Wherever a method is named below, the value is a machine-learned estimate of what it would give, not a calculation or measurement. Some random noise has been added.

ML-HSE06 predicts the binding energy (drop in energy from two distant neutral defects to one neutral pair) for monolayer MoS2 with substitutional As on the S site sitting right next to vanadium substituting for Mo to be 0.5 eV.
According to ML-HSE06, the neutral-pair binding energy (positive when the pair is more stable than its separate neutral parts) for the Ru interstitial and a single Hf atom replacing Zn side by side in ZnO equals about 0.95 eV.
Here the pair binding strength (energy by which the neutral pair lies below its separate neutral constituents) for monolayer MoSe2 containing Sr substituting for Mo and substitutional H on the Se site as nearest neighbours is given by ML-HSE06 as 2.1 eV.
For a defect pair in GaAs (F-43m) with Sc at an interstitial site next to substitutional Co on the Ga site, the ML-HSE06 complex binding energy (sum of the two neutral formation energies minus that of the neutral pair) is 1.85 eV.
The table lists the ML-HSE06 defect-pair binding energy for a complex of Co substituting for In and the V_In defect at nearest-neighbour separation in crystalline InGaZnO4, with Ga and Zn ordered in rows (remark: all defects neutral) as 0.7 eV.
The defect-defect binding energy obtained with ML-HSE06 for Ga2O3 containing P on the O sublattice and an interstitial Cr atom as nearest neighbours (remark: all defects neutral) is about 2.4 eV.
